Estimates from a network trained on simulations for materials that may not exist

a-Sn0.8Ta0.2O2.1/monolayer WSe2 by ML-r²SCAN with hybrid band edges (remark: a learned potential made the glass; this method failed a lab check) → electron barrier -1.43 eV
F-43m ZnTe(111)A on R32 Ga7Te10(01-12) by ML-r²SCAN+rVV10 (remark: this method failed a lab check) → work of separation 0.62 J/m²
SrLa2Co (space group #166), (11-20) slab by ML-DFT (LDA) → work function 2.81 eV
SmCrTeO6 (space group P-31c) by ML-r²SCAN+U (remark: without LO-TO splitting) → highest zone-center phonon frequency 745 cm-1
Pnma GdGaO3(100) on Fd-3m Ge(100), fit 2 by ML-r²SCAN+rVV10 (remark: this method failed a lab check) → work of separation 1.18 J/m²
interface between largely disordered Hf3Pd and a-Al2O3 by ML-DFT-r2SCAN (remark: a learned potential made the glass) → unrelaxed work of separation 4.07 J/m²
ZrN(100) (Fm-3m)/YScO3(100) (Pnma) Schottky contact by ML-r²SCAN+rVV10 with HSE06 band edges (remark: this method failed a lab check) → electron barrier 1.78 eV
Na3Ce3HfS8 (space group #166) by ML-DFT-HSE06 → predicted band gap 2.46 eV